Rough figures, taken from calculations and perturbed at random

When a Si–N defect pair (Si$_{C}$–N$_{i}$) in 4H-SiC is calculated with approximate HSE (remark: Si_C–N_i can rearrange into a lower defect), the (+/−) transition level above the valence band is 1.95 eV.
We ran approximate HSE on a F–Ga defect pair (F$_{O}$–Ga$_{Zr}$) in monoclinic ZrO$_2$ and found that its (+/0) donor level above the valence band is 0.14 eV.